Machine-learning estimates, not calculations

{"formula": "β-Si3N4", "case": "Be substituting for Si paired with Ti at a site normally held by Si at nearest-neighbour distance", "xc": "ML-predicted HSE06", "remark": "shallow levels aren't counted", "transition level above valence band (-1/-2) [eV]": 1.36}
{"formula": "bulk 2H-MoS2", "case": "1NN complex of Te substituting for S with Al occupying one Mo site", "xc": "ML-predicted HSE06", "remark": "shallow levels aren't counted", "thermodynamic charge transition level (-1/-2) from the valence band [eV]": 0.61}
{"formula": "hexagonal GaN", "case": "aluminum on the gallium site next to interstitial carbon", "xc": "estimated HSE06", "remark": "shallow levels aren't counted", "0/-1 level relative to the VBM [eV]": 2.93}
{"formula": "monoclinic ZrO2", "sg": "P21/c", "case": "aluminum substituting for zirconium next to substitutional tantalum on the zirconium sublattice", "xc": "ML-HSE06", "remark": "shallow levels aren't counted", "thermodynamic charge transition level (0/-1) from the valence band [eV]": 4.82}
{"formula": "wurtzite AlN", "sg": "P63mc", "case": "Sn on Al's site next to a vacancy of Al", "xc": "estimated HSE06", "remark": "shallow levels aren't counted", "-1/-2 thermodynamic level (from VBM) [eV]": 2.4}
{"formula": "monoclinic HfO2", "case": "complex of a Se atom occupying an O site and interstitial Cu", "xc": "estimated HSE06", "remark": "shallow levels aren't counted", "transition level above valence band (+6/+4) [eV]": 0.73}
{"formula": "quartz (SiO2)", "sg": "P3221", "case": "Hf on Si's site next to interstitial N", "xc": "surrogate HSE06", "remark": "shallow levels aren't counted", "+2/+1 level relative to the VBM [eV]": 0.78}
{"formula": "α-Al2O3", "case": "Hf_Al substitutional defect and one Y atom in place of a host Al atom side by side", "xc": "ML-predicted HSE06", "remark": "shallow levels aren't counted", "transition level above valence band (+2/+1) [eV]": 0.12}
{"formula": "Hf0.5Zr0.5O2 in hafnia's polar orthorhombic form, with Hf and Zr in alternate (001) planes", "case": "vacancy of Hf next to interstitial Cu", "xc": "ML-predicted HSE06", "remark": "shallow levels aren't counted", "location of ε(+1/-1) above the valence band edge [eV]": 1.43}
{"formula": "rutile TiO2", "case": "Ag_Ti-Li_i complex", "xc": "estimated HSE06", "remark": "shallow levels aren't counted", "transition level for +2/+1 relative to the VBM [eV]": 0.24}
{"formula": "hexagonal La2O3", "sg": "P-3m1", "case": "As_O-O_i complex", "xc": "ML-predicted HSE06", "remark": "shallow levels aren't counted", "+1/-1 level relative to the VBM [eV]": 2.84}
{"formula": "Si2N2O", "sg": "Cmc21", "case": "complex of a Hf_Si substitution and oxygen substituting for nitrogen", "xc": "ML-predicted HSE06", "remark": "shallow levels aren't counted", "thermodynamic +1/-1 level above the valence band [eV]": 4.24}